crystal  symmetry  case  method  remark  result
monoclinic In7BAs8S32  No. 4  -  ML-DFT (r2SCAN)  -  ion-clamped dielectric constant (r²SCAN) 5.44
cubic ScV7N8  No. 225  Vac_N migration, path: the easiest  ML-r²SCAN on a learned potential's paths  -  diffusion energy barrier 2.57 eV
monoclinic As5H6LiN3O3  No. 14  -  ML-r²SCAN+rVV10  -  average electron effective mass 1.68 m_e
junction between β-(In0.125Ga0.875)2O3 and β-(Al0.75In0.25)2O3, strained to β-AlIn0.25Ga0.75O3 (010)  -  -  an ML model of a dielectric-dependent hybrid+SOC  this method failed a lab check  valence band discontinuity ΔEv (positive if higher in the first layer) 0.21 eV
SrNb2O6(101) covered by NaCl(100)  -  -  ML-r²SCAN+rVV10 with HSE06 band edges  -  valence band discontinuity ΔEv (positive if higher in the film) -0.04 eV
MoIr–Ga2AsP(110) interface  -  -  ML-r²SCAN with HSE06 band edges  this method failed a lab check  n-type Schottky barrier height 0.93 eV
trigonal Zr4C2SCl3  No. 164  -  ML-hybrid DFT (HSE06)  -  estimated band-gap energy 0.00 eV
amorphous Ga9As46Te45  -  -  ML-r²SCAN+D3  a learned potential made the glass  energy of formation (E_form) 0.04 eV/atom
orthorhombic InSc3O6  No. 40  -  ML-hybrid DFT (HSE06)  -  estimated band-gap energy 4.57 eV
(103)-oriented tetragonal Mg2NiTi3O9 surface  No. 123  -  ML-DFT (r2SCAN)  -  specific surface energy 1.06 J/m2
amorphous (SiO2)0.684(Al2O3)0.276(Ta2O5)0.039  -  -  ML-DFT (r2SCAN)  a learned potential made the glass  estimated band gap Eg including band-tail states 4.25 eV
monoclinic ZnInGaAs2S  No. 4  -  ML-evGW0  -  estimated band-gap energy 1.51 eV
cubic W4V2C  No. 227  -  ML-DFT (r2SCAN)  -  rigidity modulus 146 GPa
monoclinic Bi(HSeO3)(SeO3)  No. 9  -  ML-r²SCAN+rVV10  without LO-TO splitting  top zone-centre optical mode 3151 cm^-1
hexagonal Al5C3N  No. 194  Sb on the Al site, in the growth that favours it most  ML-r²SCAN with HSE06 band edges  further charges may be stable  formation energy (EF = Eg/2) 2.98 eV
NiPtO4  P4122  -  ML-r²SCAN+U  -  rigidity modulus 66 GPa